Rough figures, taken from calculations and perturbed at random.

Approximate HSE06 | a tungsten divacancy in 2H-WSe2 (P63/mmc) (remark: the host may rearrange around v_W–v_W(-1)) | (−/2−) CTL above the VBM | about 0.14 eV
Within the approximate r2SCAN+rVV10 with HSE06 band edges approximation, the CBO (K2HgO2 relative to PdF4) for a K2HgO2 (001)/PdF4 (010) stack takes the value about 1.3 eV.
Entry for a BaCO3 (001)/RbHoO2 (0001) stack (remark: 4f levels left out): approximate r2SCAN+rVV10 with HSE06 band edges CBO (BaCO3 relative to RbHoO2) = about 0.40 eV.
Note that the approximate r2SCAN (VASP, relaxed, force limit: 0.015, k points: 4, spin orbit: False) E_seg relative to the bulk for Sb for Si in plane 3 (site 1, with 4 Si as neighbours) at a contact of amorphous Ti0.50Si0.50 on Si, sample 17 is about -0.23 eV.
Entry for MoS2 on BiI3 (remark: this method failed a lab check: barrier for holes): approximate r2SCAN+rVV10 with HSE06 band edges VBO (BiI3 relative to MoS2) = about -0.85 eV.
